Formula, Space group, Method, Poisson's ratio
C16H14CuClN2Au3, P-1, ML-r²SCAN+rVV10, 0.326
Sr2Rh, "Pnma, #62", ML-r2SCAN, 0.305
Zr5Pd4P4, "I4/m, #87", ML-r2SCAN, 0.307
C4H6LaN3O3S, P-1, ML-r²SCAN+rVV10, 0.311
Gd2Ta2NbRhS10, "Aea2, #41", ML-r2SCAN, 0.283
Sc2IrPt3Si4, "P-4m2, #115", ML-r2SCAN, 0.347
TaMg8, "I4/mmm, #139", ML-r2SCAN, 0.272
TbNi2C2, "I4/mmm, #139", ML-r2SCAN, 0.306
Y2Sr, "P4/mmm, #123", ML-r2SCAN, 0.245
Ca8Ti8S3O21, "P-1, #2", ML-r2SCAN, 0.276
Ac3Gd9Sb20O48, "I-43m, #217", ML-r2SCAN, 0.250
YSc2Sn, "Pbam, #55", ML-r2SCAN, 0.239
CaIrGa, "Imma, #74", ML-r2SCAN, 0.302
Pt3ZnTi5, "C2/c, #15", ML-r2SCAN, 0.341
ErCo3Si2, "C2/m, #12", ML-r2SCAN, 0.248
CoScTe2, "P2_1/c, #14", ML-r²SCAN+rVV10, 0.266
Rb2CuIP, Pmmn, ML-r²SCAN+rVV10, 0.309
Hf2AgGa4Al3, "P-4m2, #115", ML-r2SCAN, 0.313
La5Rh3Al2, "I2_13, #199", ML-r2SCAN, 0.375
Mg2CuO2I2, I4/mmm, ML-r²SCAN+rVV10, 0.243
TbMg2Sb2, "P-3m1, #164", ML-r²SCAN+rVV10, 0.272
Sr2MnTaO6, "C2/c, #15", ML-r²SCAN+U, 0.277
Co3Ga4, "R-3m, #166", ML-r2SCAN, 0.277
Yb7Al, "Fm-3m, #225", ML-r2SCAN, 0.231
Ba3Zn7Fe2Ni4W, C222, ML-r2SCAN, 0.317
Zr27N18O10, "C2, #5", ML-r2SCAN, 0.269
SrIrGa6, "P4/mmm, #123", ML-r2SCAN, 0.314
BiCrB4, "P4/mnc, #128", ML-r2SCAN, 0.167
ScIr2Si2, "Pnna, #52", ML-r2SCAN, 0.293
Zr2CoB4Mo2Rh, "Cmmm, #65", ML-r2SCAN, 0.245
LuScSO6, P-1, ML-r2SCAN, 0.307
Hf3Co2Sn3, "P-62m, #189", ML-r2SCAN, 0.269